## CsTlPb2Cl6 [R3]
ML-r2SCAN shifted to the HSE06 gap + spin-orbit coupling results
absorption threshold for vertical transitions at α = 1 μm⁻¹: 2.8 eV

## Ra4FeCo3Si2O6F15 [Cc]
ML-r2SCAN+U shifted to the HSE06 gap results
absorption threshold for vertical transitions at α = 1 μm⁻¹: 2.6 eV